# Predictions of a model fitted to DFT for materials that may not exist (not simulated directly)

| Formula | Method | Remark | Result |
|---|---|---|---|
| junction between KSb$_{0.5}$Nb$_{0.5}$O$_{3}$ and AgNbO$_{3}$ on a (001) Sr$_{0.5}$Pb$_{0.5}$HfO$_{3}$ substrate | an ML model of a dielectric-dependent hybrid + spin-orbit coupling | this method failed a lab check | electron barrier from the first layer into the second -0.91 eV |
| rhombohedral RbHoSe$_{2}$(0001) on top of trigonal Pr$_{2}$O$_{3}$(0001) | ML-r²SCAN+rVV10 with HSE06 band edges | 4f levels left out | valence offset (film less substrate) 4.38 eV |